Properties predicted by machine learning for real and hypothetical materials.

amorphous Si54Y33Ta13 oxide by ML-HSE06 (remark: a learned potential made the glass) => estimated electronic gap counting tail states 5.37 eV
SbSn2P7F24 (R3m), (12-32) facet by ML-r²SCAN+rVV10 => surface energy 0.12 J m⁻²
TiGa3(001) [I4/mmm]/Zn2V2O7(111) [C2/m] interface by ML-r²SCAN+rVV10 (remark: this method failed a lab check) => W_sep 1.82 J m⁻²
TmCuTe2 (P3m1) by ML-r2SCAN => m_e* 0.53 m_e
a-N19Si22Ti59 by ML-r2SCAN (remark: a learned potential made the glass) => formation energy per atom -0.91 eV/atom
NiMnFeNbO6 (R3) by ML-r²SCAN+rVV10 => m_e* 11.2 m_e
La2SiO5(100) (X1 oxyorthosilicate type)/Cu3Au(111) interface by ML-r²SCAN+rVV10 with HSE06 band edges => Schottky barrier height for electrons 3.01 eV
PbAs2B2O7 (R32), V_O center by ML-r²SCAN with HSE06 band edges (remark: further charges may be stable) => E(+/0) - E_VBM 2.13 eV
Cd3BeTe4 (P-43m) by ML-r²SCAN+rVV10 => valence-band hole effective mass 0.59 m_e
Mg9RhAu8Pb5Ge4 (I-4m2), (100) surface by ML-RPBE => energy of sulfur adsorption with the revised Perdew–Burke–Ernzerhof (RPBE) functional -1.05 eV
Ca5PtIn2 (I4/mcm), (321) facet by ML-PBEsol => surface energy 0.68 J m⁻²
Mo(111)/1L-BiOCl by ML-r²SCAN+rVV10 => unrelaxed interfacial cleavage energy 0.76 J m⁻²
Ca5N3H (P63/mcm), (10-11) facet, from the bulk band edges by ML-r2SCAN => IP 2.58 eV
Sc2Ti3Sr2B8N2 (P-3m1) by ML-PBEsol => bulk modulus B 166 GPa
Mg2P2O7 (P21/c) by ML-r2SCAN => valence-band hole effective mass 4.7 m_e
YBSe3 (Pna21) by ML-HSE06 => electronic dielectric constant 6.46
HfV4O6 (C2), (001) facet, from the bulk band edges by ML-HSE06 => IP 3.40 eV
Fe2Ru2Pt2Rh (R3m), (11-20) facet by ML-r2SCAN => electron work function 4.89 eV
Cs2LiScSb2 (P63/m) by ML-r²SCAN+rVV10 => valence-band hole effective mass 1.08 m_e
amorphous Si49Y42Al9 oxynitride with 21% N by ML-HSE06 (remark: a learned potential made the glass) => estimated electronic gap counting tail states 4.62 eV
LiLaTe2 (Fd-3m) by ML-r²SCAN+rVV10 => static relative permittivity 21.7
Mn3InSb2(PO4)6 (R3) by ML-r²SCAN+U => valence-band hole effective mass 12.6 m_e
OsSi(110) [P213]/InGaN2(010) [Pmc21] [wurtzite (10-10)] interface by ML-r²SCAN+rVV10 (remark: this method failed a lab check) => W_sep 2.90 J m⁻²
SrCaSb4O12 (P21), Sb and Ca on each other's sites, charge: 0 by ML-r2SCAN => ΔE for site exchange of a nearby atom pair 3.20 eV
Sc3SeS3 (Cm) by ML-r2SCAN (remark: without LO-TO splitting) => maximum zone-center phonon frequency (no LO-TO splitting) 332 cm-1
ZnBeCr4S8 (F-43m), (311) surface by ML-r2SCAN => IP 5.50 eV
ZnAg3F7 (Cm) by ML-HSE06 => estimated band gap 1.25 eV
Mn (Fm-3m), dilute Ba solute by ML-r2SCAN => E_sol relative to the pure solute element 4.33 eV
Lu3Mg4 (P63/m), neutral V_Lu center, Lu-rich growth conditions by ML-r2SCAN => ΔE_f 1.76 eV
Pd2InF7 (P2/m) by ML-r2SCAN => estimated band gap 1.36 eV
Ba2Pd6AgB (R-3m) by ML-r2SCAN => shear modulus G 29.4 GPa
film of ScRu on CdSe(000-1) by ML-r²SCAN with HSE06 band edges (remark: this method failed a lab check) => Schottky barrier height for electrons -0.04 eV